Approximate values from a learned model for known or invented materials (not calculations)

NaSbF6 (R-3, rhombohedral) / ML-r2SCAN meta-GGA / sum of IR intensities: 1370 km/mol
Mn3Al3Fe11SiB6 (P-62m, hexagonal) / ML-r2SCAN meta-GGA / stiffness coefficient c44: 128.3 GPa
AlMo2Pt3 intermetallic (P4/mmm, tetragonal) / ML-r2SCAN meta-GGA / ρ: 15.1 g/cm3
rhodium tin sulfide RhSnS (P2_1/c, monoclinic), evaluated at temperature T = 300 K / ML-r2SCAN meta-GGA / phonon thermal conductivity κph in grains of size 100 nm: 6.5 W/(m K)
hafnium manganese phosphide HfMnP (P-62m, hexagonal) / ML-r2SCAN+rVV10 / ρ: 10.3 g/cm3
rubidium actinium molybdenum oxide RbAcMo2O8 (P-3m1, trigonal) / ML-r2SCAN shifted to the HSE06 gap / coefficient of direct absorption for 589 nm light: 0.0 per μm
NiPd2Sn6 (F-43m) / ML-r2SCAN meta-GGA / Fermi-level spin polarization: 1 %
Na2Li2NiPdSe4 (C222_1, orthorhombic) / ML-r2SCAN+rVV10 and r2SCAN / sum of IR intensities: 1513 km/mol
Cs2PtF6 (Fm-3m) / ML-r2SCAN+rVV10 / ∂Eg/∂p: -21 meV/GPa
MgTiSiO5 (P1, triclinic) / ML-r2SCAN meta-GGA / V/N: 10.8 Å^3/atom
Sc3MgAl2 (P4/mmm) / ML-r2SCAN meta-GGA / estimated SOC-corrected band gap: 0.00 eV
RaLaNiRuO6 (I-4) / ML-r2SCAN+U shifted to the HSE06 gap / coefficient of direct absorption for 589 nm light: 0.0 per μm